Surrogate-model predictions

Im-3m Ir3Ge7(110) on R-3m Sr2NBr(10-14) | surrogate r2SCAN+rVV10 (remark: this method failed a lab check: work of separation) | work of separation per unit area: 1.28 J m-2
P63/mmc Ho(10-10) on I4/mmm ZrAl3(001) | surrogate r2SCAN+rVV10 | work of separation per unit area: 2.9 J m-2
TaN(112̄0) [P6̄2m]/TbTe(100) [Fm3̄m] | surrogate r2SCAN+rVV10 | work of separation per unit area: 1.58 J m-2
Ir(100) [Fm3̄m]/GeTe(112̄0) [R3m] | surrogate r2SCAN+rVV10 (remark: this method failed a lab check: work of separation) | work of separation per unit area: 3.14 J m-2
La(111) on NiGe(111) (MnP structure) | surrogate r2SCAN+rVV10 (remark: this method has passed no lab check, and failed one on pairs that react) | interface separation energy: 2.7 J m-2
Fm-3m TbAs(100) on I4/mcm Fe2B(101) | surrogate r2SCAN+rVV10 | work of separation per unit area: 2.21 J m-2
Ru₂Si(010) [Pnma]/CsS(101) [Immm] | surrogate r2SCAN+rVV10 (remark: this method failed a lab check: work of separation) | work of separation per unit area: 1.22 J m-2
LiNbO₂(0001) [P6₃/mmc]/Sr₃V₂O₈(0001) [R3̄m] | surrogate r2SCAN+rVV10 | work of separation per unit area: 1.98 J m-2